Machine-learning estimates, not calculations

Na(110) on YB2(10−11) (aluminium diboride structure) was studied in ML-estimated r²SCAN+rVV10 (remark: this method has passed no lab check, and failed one on pairs that react), where its W_sep equals 1.01 J/m^2.

Within ML-estimated r²SCAN+rVV10, cubic C(110) covered by trigonal La₂O₂Se(0001) is found to have a W_sep of 1.61 J/m^2.

Fe2P-type Pd₂Si(0001) covered by antifluorite Rh₂P(111) was studied in ML-estimated r²SCAN+rVV10, where its W_sep equals 3.28 J/m^2.

Within ML-estimated r²SCAN+rVV10, Im-3m Fe(100) on Cmcm V2B3(111) is found to have a W_sep of 3.95 J/m^2.

orthorhombic BaNb₂O₆(010) covered by orthorhombic YGe₃(001) was studied in ML-estimated r²SCAN+rVV10 (remark: this method failed a lab check: work of separation), where its W_sep equals 0.88 J/m^2.

Within ML-estimated r²SCAN+rVV10, Re(0001) on a monoclinic tungsten trioxide-structured WO₃(001) substrate (remark: this method failed a lab check: a work of adhesion's change between two substrates) is found to have a W_sep of 1.13 J/m^2.

Within ML-estimated r²SCAN+rVV10, Pm-3m MgAg(110) on P42/mnm ZnF2(110) (remark: this method failed a lab check: work of separation) is found to have a W_sep of 1.13 J/m^2.

Within ML-estimated r²SCAN+rVV10, Pmc21 AlInN2(100) [wurtzite (11-20)] on C2/m Lu2Si2O7(110) is found to have a W_sep of 1.59 J/m^2.

Within ML-estimated r²SCAN+rVV10, orthorhombic TiGe₂(001) covered by hexagonal TaB₂(101̄1) is found to have a W_sep of 2.77 J/m^2.

cubic V₃Sb(110) covered by monoclinic NbSb₂(101̄) was studied in ML-estimated r²SCAN+rVV10, where its W_sep equals 3.62 J/m^2.

Within ML-estimated r²SCAN+rVV10, cubic Cu₃NbSe₄(100) covered by cubic AlP(100) is found to have a W_sep of 1.01 J/m^2.

Fm-3m Pt(111) on C2/c LuNbO4(010) was studied in ML-estimated r²SCAN+rVV10 (remark: this method failed a lab check: work of separation), where its W_sep equals 0.78 J/m^2.

orthorhombic PtGe₂(010) covered by full-Heusler Co₂FeAl(111) was studied in ML-estimated r²SCAN+rVV10, where its W_sep equals 3.28 J/m^2.

Within ML-estimated r²SCAN+rVV10, P4/mbm RbAlF4(100) on F-43m InSb(100) is found to have a W_sep of 0.4 J/m^2.

Pm-3m NbIr3(110) on R-3 Y6WO12(11-20) was studied in ML-estimated r²SCAN+rVV10 (remark: this method failed a lab check: work of separation), where its W_sep equals 1.76 J/m^2.

Within ML-estimated r²SCAN+rVV10, cubic ZrRu(110) covered by orthorhombic Y₃Ge₅(001) is found to have a W_sep of 2.88 J/m^2.

cubic Mg₂Si(110) covered by cubic PbSe(110) was studied in ML-estimated r²SCAN+rVV10, where its W_sep equals 1.21 J/m^2.

Within ML-estimated r²SCAN+rVV10, orthorhombic NiSi(111) covered by β-DyH₂(110) is found to have a W_sep of 2.59 J/m^2.

Cmce CoGe2(201) on Pm-3m VIr3(110) was studied in ML-estimated r²SCAN+rVV10, where its W_sep equals 4.26 J/m^2.

β-Co(111) covered by tetragonal CuAu(110) was studied in ML-estimated r²SCAN+rVV10, where its W_sep equals 3.34 J/m^2.

P63/mmc La(0001) on P-3m1 Nd2O3(0001) was studied in ML-estimated r²SCAN+rVV10 (remark: this method failed a lab check: work of separation), where its W_sep equals 1.52 J/m^2.

P63/mmc V2AlC(0001) on Pm-3n Nb3Ge(111) was studied in ML-estimated r²SCAN+rVV10, where its W_sep equals 4.28 J/m^2.

Ca(001) on a zircon-structured ZrSiO₄(100) substrate was studied in ML-estimated r²SCAN+rVV10 (remark: this method failed a lab check: a work of adhesion's change between two substrates), where its W_sep equals 1.36 J/m^2.

Within ML-estimated r²SCAN+rVV10, rhombohedral MgTiO₃(0001) covered by hexagonal PbI₂(0001) [4H polytype] is found to have a W_sep of 0.3 J/m^2.